Estimates for ideal, clean interfaces

According to ML-estimated r2SCAN+rVV10, CsBr(110) with a CuGaTe2(110) overlayer has an interface separation energy of 0.24 J m⁻².

According to ML-estimated r2SCAN+rVV10, Pt(100) with a Ni3N(11-21) overlayer has an interface separation energy of 3.98 J m⁻².